Estimates, from a fitted model

Table. ML-estimated volume per atom [Å³ per atom].
BaNa2S6P2 | 24.2
Y3LuGaCl9O21 | 16.02
Ba6Y6Mg6Si5O23 | 14.48
Sn5N4O | 16.48
V2Cd2H8C2N2O7 | 10.57
CeZn3Se4 | 24.0
RbCa2Au17 | 19.49
MgFe2SnO6 | 10.68
K2BH3C2S7 | 19.71
In5Se5I (#31) | 28.1
VAg7Se6 | 22.1
SiH8N2F5 | 8.35
Tb2TaHO6 | 12.00
Be2O | 7.55
La2EuMgO5 | 14.15
NaSiInO4 | 12.05
NbAsTe (#71) | 20.6
NaPrAs4O12 | 13.50
La2Cr2GeO7 | 12.46
C2FeTm | 11.74
Br2CdK2N2O12 | 15.26
PrLiSO | 16.97
SrLu6Ge7O24 | 13.24
Na2H4Au | 13.90
Sr13Gd8Zn4Pt4O37 | 13.84
AlH6CN3F4 | 8.90
SrAg4C6Br2N2 | 19.49
PH11C4S2N2 | 10.65
Na2Cr2AsHO10 | 13.40
Ni0.96Pd0.04 | 11.10
SrTi2SeO8 | 13.49
AsBr4F | 31.1